Surrogate-model predictions

Mg migration by the interstitial mechanism in ZnTe in F-43m (zinc-blende, charge 0) was studied in ML-HSE06, where its migration barrier equals 0.81 eV.